Estimated by a model fitted to DFT

crystal & method & remark & result \\
\hline
Ce(001) on RhSi(110) (FeSi structure) & ML-predicted r2SCAN+rVV10 & this method has passed no lab check, and failed one on pairs that react & separation work 3.09 J/m2 \\
rhombohedral LaAlO3(10-14) covered by cubic TiIr3(110) & ML-predicted r2SCAN+rVV10 & this method failed a lab check: work of separation & ideal work of separation (W_sep) 2.17 J/m2 \\
hexagonal AcCl3(10-10) covered by β-ZrMo2O8(20-1) & ML-predicted r2SCAN+rVV10 & - & ideal work of separation (W_sep) 0.77 J/m2 \\
anti-ThCr2Si2-type Gd2BiO2(001) covered by rock-salt GdSb(100) & ML-predicted r2SCAN+rVV10 & - & ideal work of separation (W_sep) 1.46 J/m2 \\
tetragonal Zr3Te(110) covered by L10 NbIr(110) & ML-predicted r2SCAN+rVV10 & - & ideal work of separation (W_sep) 4.68 J/m2 \\
tetragonal ZnGeP2(110) covered by cubic Cu3Au(100) & ML-predicted r2SCAN+rVV10 & this method failed a lab check: work of separation & ideal work of separation (W_sep) 2.21 J/m2 \\
P63/mmc Nb2GaC(0001) on Pnma NaMgF3(010) & ML-predicted r2SCAN+rVV10 & this method failed a lab check: work of separation & ideal work of separation (W_sep) 0.91 J/m2 \\
K(110) in contact with PtCoO2(01−12) & ML-predicted r2SCAN+rVV10 & this method has passed no lab check, and failed one on pairs that react & separation work 1.22 J/m2 \\
Li(110) on Si-ended La2SiO5(010) (X1 oxyorthosilicate structure) & ML-predicted r2SCAN+rVV10 & this method failed a lab check: a work of adhesion's change between two substrates & separation work 1.03 J/m2 \\
hexagonal MoTe2(0001) covered by orthorhombic CaAg(010) & ML-predicted r2SCAN+rVV10 & this method failed a lab check: work of separation & ideal work of separation (W_sep) 0.82 J/m2 \\
orthorhombic Ba2ZnAs2(110) covered by orthorhombic K2Se3(110) & ML-predicted r2SCAN+rVV10 & - & ideal work of separation (W_sep) 0.86 J/m2 \\
MAX-phase Zr2InN(10-10) covered by WC-type ZrTe(10-11) & ML-predicted r2SCAN+rVV10 & - & ideal work of separation (W_sep) 1.34 J/m2 \\
hexagonal Hf(10-11) covered by cubic V3Si(111) & ML-predicted r2SCAN+rVV10 & - & ideal work of separation (W_sep) 4.23 J/m2 \\
tetragonal CrO2(101) covered by cubic ZrRu(110) & ML-predicted r2SCAN+rVV10 & - & ideal work of separation (W_sep) 3.78 J/m2 \\
orthorhombic Ba3P4(010) covered by tetragonal CuGaS2(101) & ML-predicted r2SCAN+rVV10 & - & ideal work of separation (W_sep) 0.85 J/m2 \\
rock-salt LiI(110) covered by trigonal AgScSe2(10-10) & ML-predicted r2SCAN+rVV10 & - & ideal work of separation (W_sep) 0.41 J/m2 \\
NiAl(110) in contact with Al-terminated Ti2AlN(0001) & ML-predicted r2SCAN+rVV10 & this method has passed no lab check, and failed one on pairs that react & separation work 2.98 J/m2 \\
cubic La2Hf2O7(110) covered by cubic PbSe(110) & ML-predicted r2SCAN+rVV10 & - & ideal work of separation (W_sep) 0.49 J/m2 \\
Fm-3m Ac(111) on R-3m PtCoO2(0001) & ML-predicted r2SCAN+rVV10 & - & ideal work of separation (W_sep) 5.16 J/m2 \\
ferroelectric orthorhombic ZrO2(100) covered by cubic LaNi2(100) & ML-predicted r2SCAN+rVV10 & this method failed a lab check: work of separation & ideal work of separation (W_sep) 1.98 J/m2 \\
Mo(110) in contact with Ni2Si(101) & ML-predicted r2SCAN+rVV10 & this method has passed no lab check, and failed one on pairs that react & separation work 4.64 J/m2 \\
fcc Cu(111) covered by tetragonal HfSiS(001) & ML-predicted r2SCAN+rVV10 & - & ideal work of separation (W_sep) 1.18 J/m2 \\
Sr(111) in contact with HfSi2(111) & ML-predicted r2SCAN+rVV10 & this method has passed no lab check, and failed one on pairs that react & separation work 1.93 J/m2 \\
fcc Rh(100) covered by cubic Co2MnSi(110) & ML-predicted r2SCAN+rVV10 & - & ideal work of separation (W_sep) 4.81 J/m2 \\
rhombohedral CuAlO2(01-12) covered by cubic LaH2(110) & ML-predicted r2SCAN+rVV10 & this method failed a lab check: work of separation & ideal work of separation (W_sep) 1 J/m2 \\
rock-salt TbAs(100) covered by fcc Au(100) & ML-predicted r2SCAN+rVV10 & - & ideal work of separation (W_sep) 1.74 J/m2 \\
orthorhombic V2MoO8(010) covered by hexagonal ScB2(0001) & ML-predicted r2SCAN+rVV10 & this method failed a lab check: work of separation & ideal work of separation (W_sep) 4.97 J/m2 \\
Os(0001) in contact with HfSi(210) & ML-predicted r2SCAN+rVV10 & this method has passed no lab check, and failed one on pairs that react & separation work 4.63 J/m2 \\
hexagonal Sr(0001) covered by hexagonal AuSn(10-10) & ML-predicted r2SCAN+rVV10 & - & ideal work of separation (W_sep) 1.85 J/m2 \\
cubic Cu3Au(111) covered by fluorite-type NiSi2(110) & ML-predicted r2SCAN+rVV10 & - & ideal work of separation (W_sep) 2.58 J/m2 \\
cubic Na2Se(110) covered by hexagonal BN(0001) & ML-predicted r2SCAN+rVV10 & - & ideal work of separation (W_sep) 0.24 J/m2 \\
orthorhombic SrSn(001) covered by hexagonal Ti(0001) & ML-predicted r2SCAN+rVV10 & - & ideal work of separation (W_sep) 1.95 J/m2 \\